Estimates, from a fitted model

Columns: ML-estimated static dielectric constant; ML-estimated bandgap [eV]
HoTaGeO6 | 19.0, 4.5
ReNSF8 | 4.23, 3.4
Cs3LaGe6O15 | 9.3, 4.7
PbI4 | 8.0, 1.6
NaTaSi2WO10 | 13.7, 3.9
Zn0.9Cd0.1CrO4 | 8.5, 2.2
H3AsO4 | 5.4, 5.6
Ge0.02Hf0.25O2Sn0.23Ti0.25Zr0.25 | 26.7, 3.7
Cu3BiCl9 | 7.9, 1.9
Cs2Zn2Si6O15 | 6.2, 6.7
Ba2V2Se7 | 15.8, 0.73
Ba2PrPO6 | 19.3, 5.3
Ca0.79Sr0.21MnO3 | 36.3, 1.5
Sm2PdO4 | 17.8, 1.2
BaZn2N2 [No. 164] | 30.9, 1.5
KPdF3 | 8.0, 2.8
SrMg(SiO3)2 | 7.8, 7.6
Ca2ZnMoO6 | 27.0, 2.7
TbTiVO6 | 18.4, 2.8
Ba2FeH2S4O12 | 7.7, 3.2
CoBr3 | 5.8, 1.8
NdS6TaZr | 32.9, 1.2
CeSnO4 | 19.0, 2.9
CuSi2Pb2O7 | 11.5, 2.9
Sr0.384Ba1.536Nd0.04Ce0.04MgGe2O7 | 9.3, 5.0
SrSn2PbO6 [No. 99] | 31.1, 3.3
NaNbV2O8 | 16.0, 2.5
Sr3Nb2ZnO9 | 45.6, 3.8
Cd2Si | 22.8, 0.51
BaCS3 | 9.4, 3.7
AgLa2SbO6 | 19.6, 3.1
Na2SiTeO6 | 8.9, 4.5